# Values estimated by a neural network for materials that may not exist (not calculations)

ML-r2SCAN run on ZrTa3RhCN2 in P4/mmm finished: ωp,min = 3.5 eV
ML-r2SCAN+U shifted to the HSE06 gap run on MgSb2O6 (magnesium antimonate) in P-31m finished: refractive index in the long-wavelength limit = 1.9
ML-r2SCAN run on Ag2Y4Bi in I4/mmm finished: density of states at the Fermi energy including spin-orbit interaction = 0.7 per eV per atom
ML-r2SCAN shifted to the HSE06 gap run on Zn5Ti4Ta2O18 in R-3 finished: birefringence Δn at 589 nm = 0.08
ML-r2SCAN run on HfScPd in I4mm finished: ratio of absorption cross-section to particle volume for a small sphere suspended in water at wavelengths of 700 to 1350 nm = 5.4 μm²/μm³
ML-r2SCAN run on CaNiSb in P6_3/mmc finished: intensity reflection coefficient at 550 nm = 43 %
ML-r2SCAN and PBEsol+U run on Eu3Hf6Sb14Pt14 in C2/m finished: elastic constant C12 = 87 GPa
ML-r2SCAN run on Mg2FeAl6 in P-3m1 finished: largest principal plasma frequency = 4.2 eV
ML-r2SCAN+rVV10 run on Fm-3m HfN(100) on Ibam V6Si5(011) finished: contact potential difference V_CPD = -2.1 eV
ML-r2SCAN+U run on Ca5Mn5O13F in Cc finished: spontaneous magnetization = 0.48 T
ML-r2SCAN run on Ag3Sb in P6_3/mmc finished: intensity reflection coefficient at 450 nm = 61 %
ML-r2SCAN run on TaNiPd2 in Pmmn finished: imaginary part of the dielectric constant due to interband transitions at 1.5 eV = 28
ML-r2SCAN run on La2Co3CuAs4 in Imma finished: ρ × λ (worst axis) = 37 ×10⁻¹⁶ Ω m²
ML-r2SCAN run on Y2BeSF6 in R-3m, at 300 K finished: % of heat-carrying phonon scattering from 4ph processes = 12
ML-r2SCAN run on RbSnF3 in P2_1/c finished: cohesive energy including spin-orbit coupling = 4.0 eV/atom
ML-r2SCAN+U run on NaMnBO3 in C2/c, evaluated at temperature T = 300 K finished: median vg of heat-carrying phonons = 3.0 km/s